F6NaRb2Yb in No. 148 was studied in ML-r2SCAN, where its static dielectric constant equals 8.1.